Machine-learning estimates, not calculations

ML-predicted DFT-HSE06 run on cubic BAs in F-43m, interstitial Cl next to interstitial vanadium (V, which isn't a vacancy) (remark: shallow levels aren't counted) finished: (+1/0) defect level above the top of the valence band = 0.72 eV